Estimated by a model fitted to DFT

monoclinic HfO2 in P21/c, V_O-Li_i complex by estimated HSE06 → reaction energy gain for v_O(+2) + Li_i(+1) → v_O–Li_i(+3) -0.17 eV
monoclinic ZrO2 in P21/c, Al occupying one Zr site immediately neighbouring Ta substituting for Zr by ML-predicted HSE06 → binding energy (positive if they attract) (between neutral defects) 4 eV
rutile TiO2 in P42/mnm, Ga_Ti-Zr_Ti complex by estimated HSE06 → complex binding energy, Ga_Ti(+1) + Zr_Ti(0) → Ga_Ti–Zr_Ti(+1) 0.04 eV
zinc-blende GaSb, first-neighbour pair formed by a single F interstitial and the Hf_Ga substitutional defect by surrogate HSE06 → reaction energy gain for Hf_Ga(+1) + F_i(-1) → Hf_Ga–F_i(0) 0.57 eV
wurtzite ZnO, Sr_Zn-Ti_Zn complex by surrogate HSE06 → fixed-charge binding energy for Sr_Zn(0) + Ti_Zn(+2) → Sr_Zn–Ti_Zn(+2) 0.17 eV
α-Al2O3 in R-3c, S on O's site next to a vacancy of O by ML-predicted HSE06 → energy gain upon S_O(0) + v_O(+2) → S_O–v_O(+2) 1.06 eV
wurtzite GaN, Zr at a site normally held by Ga adjacent to a single Li interstitial by ML-estimated HSE06 → binding energy (positive if they attract) (Zr_Ga(+1) + Li_i(+1) → Zr_Ga–Li_i(+2)) -0.37 eV
Hf0.5Zr0.5O2 in hafnia's polar orthorhombic form, with Hf and Zr in alternate (001) planes, substitutional Y on the Zr site in the first coordination shell of Fe at a site normally held by Zr by ML-HSE06 → reaction energy gain for Fe_Zr(-4) + Y_Zr(-1) → Fe_Zr–Y_Zr(-5) -0.41 eV
4H-silicon carbide in P6₃mc, No. 186, defect pair of a vanadium substitutional on Si and a Be substitutional on Si by ML-estimated DFT-HSE06 → binding energy of the complex (neutral pair from neutral constituents, positive if bound) 1.45 eV
α-quartz SiO2, single Li atom replacing Si adjacent to Li at a site normally held by Si by estimated HSE06 → binding energy (attraction positive) for Li_Si(-3) + Li_Si(-3) → Li_Si–Li_Si(-6) -3.69 eV
h-BN in P63/mmc, C atom occupying a N site paired with a K atom at an interstitial site by surrogate HSE06 → binding energy (positive if they attract) (C_N(-1) + K_i(+1) → C_N–K_i(0)) 1.65 eV
diamond cubic Si in Fd-3m, Te-on-Si substitution paired with Ag occupying one Si site at nearest-neighbour distance by ML-estimated HSE06 → binding energy (positive if they attract) (Ag_Si(0) + Te_Si(+2) → Ag_Si–Te_Si(+2)) 0.98 eV
wurtzite AlN, nearest-neighbor pair of Zn substituting for Al and As at a N site by surrogate HSE06 → complex binding energy for total charge +4 2.72 eV
tetragonal rutile SnO2, nearest-neighbour configuration of the F_i defect and the Zr_Sn substitutional defect by estimated HSE06 → binding energy for Zr_Sn(0) + F_i(+1) → Zr_Sn–F_i(+1) 0.62 eV
crystalline InGaZnO4, with Ga and Zn ordered in rows, Mn replacing an In atom beside substitutional Al on the Zn sublattice by ML-estimated HSE06 → charge-conserving binding energy for Al_Zn(+1) + Mn_In(0) → Al_Zn–Mn_In(+1) 0.04 eV
β-Si3N4, first-neighbour pair formed by substitutional Ge on the Si site and interstitial Cr by ML-predicted HSE06 → energy lowering upon pairing, Ge_Si(0) + Cr_i(+1) → Ge_Si–Cr_i(+1) 0.25 eV
diamond (C), Na on the C site paired with Si substituting for C by ML-estimated HSE06 → energy gain upon Na_C(-3) + Si_C(0) → Na_C–Si_C(-3) -0.86 eV
c-In2O3, Cl_O substitutional defect directly beside the Be_In substitutional defect by ML-HSE06 → energy released by the reaction Be_In(+1) + Cl_O(+1) → Be_In–Cl_O(+2) 0.54 eV